Surrogate-model predictions

Within ML-r2SCAN+rVV10, BaMg2P2 (10-11) (P-3m1) on BaNiF6 (11-20) (R-3m) is found to have an ideal work of separation (W_sep) of 2.18 J m⁻².
I41/amd YSi2(001) on P4/mmm TiAl(001) was studied in ML-r2SCAN+rVV10, where its ideal work of separation (W_sep) equals 5.01 J m⁻².
the Re (0001)/YF3 (111) interface was studied in ML-r2SCAN+rVV10 (remark: this method failed a lab check: a work of adhesion's change between two substrates), where its separation work equals 0.66 J m⁻².
Within ML-r2SCAN+rVV10, LaH2 (110) (Fm-3m) on NaCl (100) (Fm-3m) (remark: this method failed a lab check: work of separation) is found to have an ideal work of separation (W_sep) of 0.53 J m⁻².